Machine-learning estimates, not calculations

surrogate r2SCAN+rVV10 predicts that Pm-3m SrHg(100) on P-6m2 LiPd(10-11) has a work of interfacial separation of 1.69 J/m2.

surrogate r2SCAN+rVV10 predicts that the I4₁/amd WB(001)/I4₁/amd ThSiO₄(110) interface (remark: this method failed a lab check: work of separation) has a work of interfacial separation of 1.11 J/m2.

surrogate r2SCAN+rVV10 gives the P6₃/mmc CuS(0001)/P4₂/mnm MgH₂(110) interface (remark: this method failed a lab check: work of separation) a work of interfacial separation of 0.9 J/m2.

surrogate r2SCAN+rVV10 gives the P4₂/mnm TaO₂(100)/Fddd TiGe₂(001) interface a work of interfacial separation of 1.67 J/m2.

surrogate r2SCAN+rVV10 gives the WSi₂(110) (molybdenum disilicide type)/Ir(111) interface (remark: this method has passed no lab check, and failed one on pairs that react) a work of separation (WoS) of 4.75 J/m2.

surrogate r2SCAN+rVV10 gives the SiO₂(101) (α-cristobalite structure)/Ir(111) interface (remark: this method failed a lab check: a work of adhesion's change between two substrates) a work of separation (WoS) of 0.42 J/m2.

surrogate r2SCAN+rVV10 gives the Im3̄m V(100)/P4/nmm LaOCl(001) interface (remark: this method failed a lab check: work of separation) a work of interfacial separation of 0.63 J/m2.

surrogate r2SCAN+rVV10 gives the P6₃/mmc Nb₂GaC(0001)/F4̄3m BP(111)B interface (remark: this method failed a lab check: work of separation) a work of interfacial separation of 3.91 J/m2.

surrogate r2SCAN+rVV10 predicts that C2/m TaSb2(10-1) on C2/c Ta2O5(100) (remark: this method failed a lab check: work of separation) has a work of interfacial separation of 0.41 J/m2.

surrogate r2SCAN+rVV10 gives the I4/mmm Na₂HgO₂(001)/I4̄ BPO₄(100) interface a work of interfacial separation of 0.3 J/m2.

surrogate r2SCAN+rVV10 predicts that the Pm3̄n V₃Ge(100)/Fm3̄m HoTe(100) interface has a work of interfacial separation of 1.84 J/m2.

surrogate r2SCAN+rVV10 predicts that Pm-3n Nb3Ge(111) on P4/mmm FePt(100) has a work of interfacial separation of 4.76 J/m2.

surrogate r2SCAN+rVV10 gives the Fm3̄m Pt(110)/Fm3̄m Co(100) interface a work of interfacial separation of 4.43 J/m2.

surrogate r2SCAN+rVV10 predicts that the I4₁/amd GdVO₄(110)/R3̄m Tl₂O(0001) interface has a work of interfacial separation of 0.31 J/m2.

surrogate r2SCAN+rVV10 gives Fm-3m NbC(100) on Pnma NiSi(001) a work of interfacial separation of 2.18 J/m2.

surrogate r2SCAN+rVV10 predicts that the Pnma GdGaO₃(100)/Fm3̄m CeO₂(110) interface has a work of interfacial separation of 1.89 J/m2.

surrogate r2SCAN+rVV10 gives Fm-3m Al(111) on Pm-3m TiRe(111) a work of interfacial separation of 4.5 J/m2.

surrogate r2SCAN+rVV10 gives P63/mmc Ti2GaC(0001) on Fm-3m PbTe(110) (remark: this method failed a lab check: work of separation) a work of interfacial separation of 2.15 J/m2.

surrogate r2SCAN+rVV10 gives the Pnma K₂SO₄(100)/Pnma LaGaO₃(110) interface a work of interfacial separation of 1.12 J/m2.

surrogate r2SCAN+rVV10 predicts that the Fm3̄m TaN(100)/P2₁/m HfTe₃(001) interface has a work of interfacial separation of 1.23 J/m2.

surrogate r2SCAN+rVV10 gives the Pm3̄m Pd₃Sn(110)/R3m BaTiO₃(112̄0) interface (remark: this method failed a lab check: work of separation) a work of interfacial separation of 1.2 J/m2.

surrogate r2SCAN+rVV10 predicts that F-43m ScAuSn(110) on P4/nmm LiOH(001) has a work of interfacial separation of 0.66 J/m2.

surrogate r2SCAN+rVV10 gives the I4/mmm HfH₂(101)/P2₁2₁2₁ BaGeO₃(001) interface (remark: this method failed a lab check: work of separation) a work of interfacial separation of 0.95 J/m2.

surrogate r2SCAN+rVV10 predicts that the Pm3̄m Ca₃BiN(100)/I4/mmm Ba₂ZrO₄(001) interface has a work of interfacial separation of 0.94 J/m2.